At the ML-r2SCAN+rVV10 with HSE06 band edges level, Cmcm ScSi(111) on I4/mmm K2HgO2(110) (remark: this method failed a lab check) shows an electron barrier of 0.49 eV.

According to ML-r2SCAN+rVV10 with HSE06 band edges, a NiTe2 contact to MoSSe monolayer (S side down) (remark: this method failed a lab check) has an electron barrier of 0.40 eV.

According to ML-DFT-r2SCAN, paired Cu-on-Ca and Ca-on-Cu antisites in CaCu5Se in P4/mmm (charge: 0) has an energy to exchange two nearby atoms of 1.61 eV.

At the ML-DFT-r2SCAN level, Ba3Cl2O5Y2 in I4/mmm shows a hole mass of 1.91 m_e.

At the ML-DFT-r2SCAN level, Y6AlInSiB in Pm-3m shows an energy of formation of -0.47 eV/atom.

According to ML-r2SCAN+rVV10, V(110) in contact with Zr-terminated SrZrO3(101) (remark: this method failed a lab check) has a work of separation of 2.15 J/m².

At the ML-DFT-r2SCAN level, the In3Mg4Zn(1 1 2) surface in P4/mmm shows a work function of 3.84 eV.

At the ML-DFT-r2SCAN level, AlSiOxNy glass (Al:Si = 81:19, O:N = 82:18) (remark: a learned potential made the glass) shows a formation energy of -2.69 eV/atom.

According to ML-r2SCAN+rVV10, I222 Ag2BaSnSe4(010) on F-43m InP(111)B, fit 2 (remark: this method failed a lab check) has a work of separation of 0.87 J/m².

At the ML-DFT-HSE06 level, the Au3Li6O12P3Se8(0 1 0) surface in P2_1/c (from the bulk band edges) shows an ionization energy of 5.95 eV.

According to ML-DFT-r2SCAN, the AgGaSe4Zn2(1 0 1) surface in I-42m (from the bulk band edges) has an ionization energy of 5.69 eV.

According to ML-DFT-r2SCAN, As2Hf6V in P-62m has a plasma frequency of 2.14 eV.

At the ML-DFT-r2SCAN level, the interface between CaSi and BeTe(110) shows an interface energy of -0.97 J/m².

At the ML-DFT-r2SCAN level, the a-SiO2/a-HfO2 interface with Sr–Sn oxide interlayer (cation ratio 75:25) (remark: a learned potential made the glass; this method failed a lab check; the HfO2 is largely crystalline) shows a threshold shift of -0.914 V.

At the ML-r2SCAN and HSE06 level, CuO4W in P-1 shows a static permittivity of 11.8.

At the ML-r2SCAN+rVV10 with HSE06 band edges level, Pm-3m LaSn3(110) on P4/nmm BaHI(001) (remark: this method failed a lab check) shows an electron barrier of 0.80 eV.

According to ML-DFT-HSE06, Y2WC3 in Pnma has an estimated band gap of 0.00 eV.

At the ML-DFT-r2SCAN level, amorphous SiO2/HfO2 with an oxide layer of 75% Cs and 25% Rb (remark: a learned potential made the glass; this method failed a lab check; the HfO2 is largely crystalline) shows a threshold shift of -2.193 V.

At the ML-r2SCAN+rVV10 level, the Bi3S6Y(1 0 2) surface in P2_1/m shows an ionization energy of 5.36 eV.

According to ML-r2SCAN+rVV10, H12O8Sn9 in P-1 has an estimated band gap of 2.34 eV.

According to ML-r2SCAN+rVV10, BiSeBr in P3m1 has a mean electron mass of 0.273 m_e.

At the ML-r2SCANh level, Bi2O48Sr17Ti5 in C2 shows an estimated band gap of 3.45 eV.

At the ML-DFT-r2SCAN level, the PV3(1 0 0) surface in I-4 shows a surface energy of 2.64 J/m2.

At the ML-DFT-r2SCAN level, Y3ScSi4O14 in C2/m shows a hole mass of 4.6 m_e.